These calculated values have been blurred a little, so none is exact

Formula & Symmetry & System & Functional & Remark & Result \\
\hline
4H-carborundum & - & B dopant on a Si site paired with an O dopant on a C site & approximate HSE06 & - & ε(+/0) − Ev 2.83 eV \\
diamond-cubic carbon & Fd-3m & Ag diffusing interstitially, q = 0, unpaired electrons: 3 & approximate r2SCAN & If the spin changes on the way, to 1 unpaired electrons, the barrier in r2SCAN could be as low as 4.51 eV; If the spin changes on the way, to 1 unpaired electrons, the barrier in HSE06 could be as low as 4.36 eV & migration barrier for 3D diffusion 6.51 eV \\
α-Al2O3 & R-3c & Cl on O's site next to interstitial O & approximate HSE06 & Cl_O–O_i(+5) can rearrange into a lower defect; Cl_O–O_i(+5) has rearranged away from the named sites; Cl_O–O_i(+5) may not be converged & ε(5+/2+) − Ev -0.09 eV \\
α-quartz silicon(IV) oxide & P3_221 & As dopant on a Si site paired with a vacant O site & approximate HSE06 & - & binding energy (positive if bound) for (As_Si–Va_O)⁰ from As_Si⁰ + Va_O⁰ 2.13 eV \\
InP (indium monophosphide) & - & Be dopant on an In site paired with a C dopant on a P site & approximate HSE06 & Be_In–C_P(+3) has rearranged away from the named sites & Ec − ε(3+/-) 1.8 eV \\
monoclinic ordered Hf0.5Zr0.5O2 & Pc & C dopant on an O site paired with a La dopant on a Zr site, modeled as an ordered alloy & approximate HSE06 & - & binding energy (positive if bound) for (C_O–La_Zr)⁰ from C_O⁺ + La_Zr⁻ 0.38 eV \\
monoclinic HfO2 & P21/c & N on O's site next to S on O's site & approximate HSE06 & N_O–S_O(+7) has rearranged away from the named sites; N_O–S_O(+7) may not be converged; the host may rearrange around N_O(+3); a level of N_O–S_O may be missing & binding energy (positive if bound) for (N_O–S_O)⁷⁺ from N_O³⁺ + S_O⁴⁺ 1.22 eV \\
CuAu-I ordered In0.5Ga0.5As & P-4m2 & Te dopant on an As site paired with a vacant Ga site, modeled as an ordered alloy & approximate HSE06 & v_Ga can rearrange into a lower defect & binding energy (positive if bound) for neutral defects 0.79 eV \\